{"formula": "P3 S2 Sc6 Te1", "sg": "C2/m", "xc": "ML-r2SCAN meta-GGA", "optical dielectric constant (imaginary part, 633 nm)": 5.0}
{"formula": "Ag4 Ga3 Sc2", "sg": "Cmce", "xc": "ML-r2SCAN meta-GGA", "optical dielectric constant (imaginary part, 633 nm)": 14.5}
{"formula": "Ba1 Mg1 Rh2 Ru1", "sg": "P4/mmm", "xc": "ML-r2SCAN meta-GGA", "optical dielectric constant (imaginary part, 633 nm)": 21.7}
{"formula": "Cu1 Li3 Ni16 Zn4", "sg": "Immm", "xc": "ML-r2SCAN meta-GGA", "optical dielectric constant (imaginary part, 633 nm)": 17.7}
{"formula": "Ba2 Mn1 Sc1 Te5", "sg": "R-3m", "xc": "ML-r²SCAN+rVV10", "optical dielectric constant (imaginary part, 633 nm)": 1.8}
{"formula": "Bi1 Er3 F4 H4", "sg": "P3m1", "xc": "ML-r²SCAN+rVV10", "optical dielectric constant (imaginary part, 633 nm)": 3.0}
{"formula": "Dy1 Ni1 Tc1", "sg": "Pnma", "xc": "ML-r2SCAN meta-GGA", "optical dielectric constant (imaginary part, 633 nm)": 28.3}
{"formula": "Al1 Au1 Cu1 Ga1", "sg": "F-43m", "xc": "ML-r2SCAN meta-GGA", "optical dielectric constant (imaginary part, 633 nm)": 30.8}